{"formula": "ZnSiN₂ (zinc silicon nitride)", "sg": "#33", "case": "(110)-oriented surface, from the bulk band edges", "xc": "ML-r2SCAN", "ionization energy [eV]": 6.60}
{"formula": "CdZr₄(PSe₄)₆", "sg": "#148", "case": "(101̄1)-oriented surface, from the bulk band edges", "xc": "ML-r2SCAN", "ionization energy [eV]": 5.99}
{"formula": "K2AgAs", "sg": "Cmcm", "case": "(001) surface, from the bulk band edges", "xc": "ML-r2SCAN", "ionization energy [eV]": 2.84}
{"formula": "Cu₂Au₂O₃", "sg": "#141", "case": "(103)-oriented surface, from the bulk band edges", "xc": "ML-HSE06", "ionization energy [eV]": 6.18}
{"formula": "Be₂CoSi₂O₇", "sg": "#2", "case": "(101)-oriented surface, from the bulk band edges", "xc": "ML-r2SCAN+U", "ionization energy [eV]": 7.08}
{"formula": "RbReO₄ (rubidium perrhenate)", "sg": "#88", "case": "(001)-oriented surface, from the bulk band edges", "xc": "ML-HSE06", "ionization energy [eV]": 8.66}
{"formula": "BaFe2Se4", "sg": "I4/m", "case": "(100) surface, from the bulk band edges", "xc": "ML-HSE06", "ionization energy [eV]": 6.17}
{"formula": "AlInP₃", "sg": "#147", "case": "(0001)-oriented surface, from the bulk band edges", "xc": "ML-HSE06", "ionization energy [eV]": 4.95}